Estimated by a model fitted to DFT

crystal, system, functional, result
m-HfO2, complex of Mn on the Hf site and Ca on the Hf site, ML-DFT-HSE06, binding energy (positive if they attract) (Ca_Hf(-2) + Mn_Hf(-1) → Ca_Hf–Mn_Hf(-3)) -0.13 eV
4H-SiC, complex of the Si vacancy and Zn on the C site, ML-predicted DFT-HSE06, binding energy (positive if they attract) (Zn_C(+2) + v_Si(0) → Zn_C–v_Si(+2)) 4.15 eV